Estimated by a model fitted to DFT

NbIr(101) (P4/mmm) on ErAs(100) (Fm-3m) by ML-estimated r2SCAN+rVV10 -> work of separation 2.53 J/m²
Fm-3m AcH2(111) on C2/m Ni3Sn4(001) by ML-estimated r2SCAN+rVV10 -> work of separation 1.65 J/m²
Fm-3m Cu(110) on Pnma SrCO3(101) by ML-estimated r2SCAN+rVV10 (remark: this method failed a lab check: work of separation) -> work of separation 0.8 J/m²
P63/mcm Y5Ge3(0001) on P4/mmm FePt(001) by ML-estimated r2SCAN+rVV10 -> work of separation 3.66 J/m²
Fm-3m Ni(100) on Immm CsO(011) by ML-estimated r2SCAN+rVV10 (remark: this method failed a lab check: work of separation) -> work of separation 0.53 J/m²
Pd(100) (Fm-3m) on Ru5Si3(100) (Pbam) by ML-estimated r2SCAN+rVV10 -> work of separation 4.12 J/m²
Na(110) (Im-3m) on IrSi(010) (Pnma) by ML-estimated r2SCAN+rVV10 -> work of separation 1.65 J/m²
V3B4(001) (Immm) on Bi(01-12) (R-3m) by ML-estimated r2SCAN+rVV10 -> work of separation 2.76 J/m²
Co2B(211) (I4/mcm) on La(100) (Fm-3m) by ML-estimated r2SCAN+rVV10 -> work of separation 3.78 J/m²
SrO(110) (rock salt structure)/K(110) interface by ML-estimated r2SCAN+rVV10 (remark: this method failed a lab check: a work of adhesion's change between two substrates) -> work of separation 0.76 J/m²
Pt(110) (Fm-3m) on Pr2O3(110) (Ia-3) by ML-estimated r2SCAN+rVV10 (remark: this method failed a lab check: work of separation) -> work of separation 2.27 J/m²
Pm-3m ScRh3(110) on Ibam SiS2(010) by ML-estimated r2SCAN+rVV10 (remark: this method failed a lab check: work of separation) -> work of separation 1.84 J/m²
AlB2(0001) (P6/mmm) on ScAlO3(001) (Pnma) by ML-estimated r2SCAN+rVV10 (remark: this method failed a lab check: work of separation) -> work of separation 1.64 J/m²
WSe2(0001) (P6_3/mmc) on Bi2TeO5(100) (Aem2) by ML-estimated r2SCAN+rVV10 -> work of separation 0.31 J/m²
YGe3(010) (Cmcm) on SrRuO3(010) (Pnma) by ML-estimated r2SCAN+rVV10 -> work of separation 5.35 J/m²
Pm-3m LaMg(100) on P63/mmc Al5C3N(0001) by ML-estimated r2SCAN+rVV10 (remark: this method failed a lab check: work of separation) -> work of separation 1.33 J/m²
MoTe2(001) (P2_1/m) on PrMg(111) (Pm-3m) by ML-estimated r2SCAN+rVV10 -> work of separation 1.52 J/m²
MoP(0001) (P-6m2) on NiGe(011) (Pnma) by ML-estimated r2SCAN+rVV10 -> work of separation 4.17 J/m²
LaGa2(0001) (P6/mmm) on Cu3Al(001) (Pmmn) by ML-estimated r2SCAN+rVV10 -> work of separation 2.65 J/m²
Nb(110) on PdSi(011) (MnP structure) by ML-estimated r2SCAN+rVV10 (remark: this method has passed no lab check, and failed one on pairs that react) -> work of separation 3.57 J/m²
YCuS2(100) (Pnma) on KBr(100) (Fm-3m) by ML-estimated r2SCAN+rVV10 -> work of separation 0.32 J/m²
Fm-3m YSb(100) on R-3m Ca2Pt3O8(0001) by ML-estimated r2SCAN+rVV10 (remark: this method failed a lab check: work of separation) -> work of separation 1.3 J/m²
AlB2(10-12) (P6/mmm) on PtS(110) (P4_2/mmc) by ML-estimated r2SCAN+rVV10 (remark: this method failed a lab check: work of separation) -> work of separation 2.95 J/m²
VTc(110) (Pm-3m) on Cu2O(110) (Pn-3m) by ML-estimated r2SCAN+rVV10 (remark: this method failed a lab check: work of separation) -> work of separation 2.91 J/m²
Co2B(101) (I4/mcm) on TiN(100) (Fm-3m) by ML-estimated r2SCAN+rVV10 -> work of separation 2.36 J/m²
PtSn(10-10) (P6_3/mmc) on Pd(111) (Fm-3m) by ML-estimated r2SCAN+rVV10 -> work of separation 2.85 J/m²
CsS(011) (Immm) on CaNb2O4(010) (Pbcm) by ML-estimated r2SCAN+rVV10 -> work of separation 1.09 J/m²
Mo2C(101) (Pbcn) on Pt2Ge3(100) (Pnma) by ML-estimated r2SCAN+rVV10 -> work of separation 3.92 J/m²
Pm-3n Nb3Au(111) on P42/mnm MoO2(100) by ML-estimated r2SCAN+rVV10 -> work of separation 3.07 J/m²
P63/mmc Ti2AlC(0001) on Cmcm BaPdS2(110) by ML-estimated r2SCAN+rVV10 (remark: this method failed a lab check: work of separation) -> work of separation 3.47 J/m²
Sc5Si3(0001) (P6_3/mcm) on Ge(111) (Fd-3m) by ML-estimated r2SCAN+rVV10 (remark: this method failed a lab check: work of separation) -> work of separation 2.51 J/m²
Ga(001) (Cmce) on Pm(0001) (P6_3/mmc) by ML-estimated r2SCAN+rVV10 -> work of separation 2.53 J/m²